compound & space group & theory & estimated band gap [eV] \\
\hline
La9Hf2Co2Ag4Pt & P-3m1, trigonal & ML-revTPSS & 0.0 \\